* C10H8Cl2N2O2 (Cc, monoclinic): ML-r2SCAN+rVV10 electron effective mass 5 m_e
* HfC2O6 (P21/c, monoclinic), (102) slab: ML-r2SCAN surface energy 0.7 J/m2